Learned estimates of DFT results for materials that may not exist (not simulated directly)

Ir(111) on top of ζ-Fe2N-type V₂C(110) was studied in ML-r2SCAN+rVV10 (remark: this method failed a lab check), where its work of separation equals 5.04 J/m².
a ZrO₂(111) (Fm3̄m)/Ga₄GeO₈(201̄) (C2/m) junction was studied in ML-r2SCAN+rVV10 (remark: this method failed a lab check), where its work of separation equals 0.99 J/m².
Within ML-r2SCAN on a learned potential's paths, vacancy-mediated palladium self-diffusion in Zr₇GaPd₂₄ [P2] (path: the easiest) is found to have a migration barrier of 1.15 eV.
Ta₂As₄O₁₅ [P2₁] was studied in ML-r2SCAN, where its static permittivity equals 10.0.
Rb₂TeO₂F₄ [I4/m] was studied in ML-r2SCAN, where its mean electron mass equals 0.86 m_e.
amorphous (ZnO)₀.₅₁(WO₃)₀.₂₇(HfO₂)₀.₁₃(GeO₂)₀.₀₉ was studied in ML-r2SCAN+rVV10 (remark: a learned potential made the glass), where its density equals 6.32 g/cm³.
Within ML-HSE06 with spin–orbit coupling, the interface of ZnSe with Al₀.₀₆₂₅Ga₀.₉₃₇₅Sb, pseudomorphic on InP(001) (remark: this method failed a lab check) is found to have a hole barrier from the first layer into the second of -1.60 eV.
Ba₂SrCaTe₄ [Cm] (calculated at 300 K) was studied in ML-r2SCAN+rVV10, where its isotopically pure lattice thermal conductivity equals 3.07 W/(m K).
Within ML-r2SCAN, Li in Pt at 550 K is found to have a free energy of segregation to grain boundaries of 0.01 eV.
Within ML-r2SCAN with HSE06 band edges, Au3Cu on AlP(001) (remark: this method failed a lab check) is found to have an electron barrier of 0.93 eV.
Within ML-r2SCAN+U, NaLiMn2F6 [R3] is found to have a mean electron mass of 0.57 m_e.
Within ML-r2SCAN+rVV10, Na₂Be₂Nb₃Tl₂F₁₅ [P6₃/m] is found to have a shear modulus of 16.6 GPa.
Within ML-r2SCAN+D3, amorphous Ge₄₀Si₁₆S₄₄ (at.%) (remark: a learned potential made the glass) is found to have a formation energy of -0.23 eV/atom.
monolayer WSSe (S side down)/HfTe₂ was studied in ML-r2SCAN+rVV10 with HSE06 band edges (remark: this method failed a lab check), where its electron barrier equals 0.84 eV.
Within ML-HSE06, the (101) surface plane of yttrium sulfofluoride (YSF) [C2] (from the bulk band edges) is found to have an ionization energy of 6.63 eV.
LuLi₂ [C222] was studied in ML-r2SCAN, where its plasma frequency equals 3.59 eV.